Surrogate-model predictions

- monoclinic hafnia [No. 14], cadmium on the hafnium site paired with the iron interstitial (Cd_Hf–Fe_i): estimated HSE06 hybrid DFT pairing energy (positive means attraction) for Cd_Hf′ + Fe_i^••• → (Cd_Hf–Fe_i)^•• 2.34 eV
- monoclinic ZrO2 [P21/c], W on Zr's site next to interstitial C: ML-estimated HSE06 hybrid DFT (remark: shallow levels aren't counted) E_CBM - E(6+/5+) 3.09 eV
- sapphire (aluminum oxide), boron on the aluminum site paired with lithium on the aluminum site (B_Al–Li_Al): estimated HSE06 hybrid DFT (remark: shallow levels aren't counted) E_CBM - E(−/2−) 6.1 eV
- SiC [P63mc], Mo migration by the interstitial mechanism, 4H, charge +2: ML-predicted r2SCAN meta-GGA migration barrier 3.16 eV